These notes report only estimates from a machine-learned model of what the named methods would give, not calculations or measurements. Some random noise has been added.

The estimated r2SCAN dopant segregation energy (best interface site relative to the semiconductor interior, negative if the interface is preferred) for substitutional In on the Si site at the interface that Si(001) forms with amorphous B0.9Hf0.1O1.55 (remark: an idealized interface; a learned potential made the glass) is -0.2 eV.
Note on an overlayer of W(110) on rock salt-type MgO(110) with F at an areal density of 13.4 nm^-2 at the buried interface (remark: not checked against measurements): relaxed work of separation (impurity left on the energetically preferred surface) with estimated r2SCAN is 0.9 J/m2.
Note that the estimated r2SCAN dopant segregation energy for Al at an interstitial site at the Si(001) face beneath a layer of Cr (remark: an idealized interface) is -3.0 eV.
The entry for a pair of adjacent defects in rutile GeO2 comprising one Mn atom in place of a host Ge atom and the Sc interstitial records the estimated HSE06 neutral binding energy (referenced to the two isolated neutral defects, positive if pairing is favoured) as about 3.79 eV.
With estimated HSE06, the defect-defect binding energy for an interstitial C atom with one S atom in an interstitial position as its nearest neighbour in cubic BN (remark: all defects neutral) is 4.91 eV.
The estimated r2SCAN number for the dopant segregation energy (best interface site relative to the semiconductor interior, negative if the interface is preferred) of an interstitial F atom where WIr meets SiGe(001) (remark: an idealized interface) is about -1.0 eV.
The table lists the estimated HSE06 neutral-pair binding energy (positive when the pair is more stable than its separate neutral parts) for Cu at an interstitial site and substitutional Cr side by side in germanium as 1.9 eV.
System: one Se atom in place of a host Si atom at the boundary between Si(001) and a film of NiZn (relaxed from COD 1538139) (remark: an idealized interface); functional: estimated r2SCAN; segregation energy (best interface site versus semiconductor bulk, negative values favour pile-up): about -1.32 eV.
In this work, the interfacial work of separation for Ag(001) on PtCoO2(01-12) (delafossite structure) with 1.0e15 atoms/cm² of Al between them (remark: this method has passed no lab check, and failed one on pairs that react) at the estimated r2SCAN+rVV10 level is 2.39 J/m².
Entry for the Ta_i defect adjacent to substitutional F in germanium: estimated HSE06 pair dissociation energy (energy needed to split the neutral pair into isolated neutral defects) = 2.7 eV.
What does estimated HSE06 give for the binding energy of the nearest-neighbour configuration of one Cu atom in place of a host Si atom and Sb occupying one C site in 3C-SiC (remark: all defects neutral)? 3.7 eV.
According to estimated r2SCAN, the relaxed work of separation (impurity left on the energetically preferred surface) for the Nb(110)/Ti-ended Mn5Si3-type Ti5Si3(0001) boundary decorated with Mn at an areal density of 3.5 nm^-2 (remark: not checked against measurements) equals about 3.4 J/m2.
Estimated r2SCAN+rVV10 work of separation (relaxed separated slabs minus the joined interface, per unit area, with the impurity on its preferred side) for the Pt(111)/rutile-type GeO2(110) junction incorporating 2.8e14 F atoms per square centimetre (remark: this method failed a lab check: a work of adhesion's change between two substrates): 1.25 J/m2.
Question: For an interface holding H at an areal density of 7.5 nm^-2 between RuAl(110) and LaScO3(001) (orthorhombic perovskite structure) (remark: not checked against measurements), what is the relaxed separation work in estimated r2SCAN? Answer: 1.1 J/m².
We report the estimated r2SCAN segregation energy per atom (most stable interface position minus a position inside the semiconductor) for the Se_Si substitutional defect at the interface of Rh2P on SiGe(110) (remark: an idealized interface) as -2.1 eV.
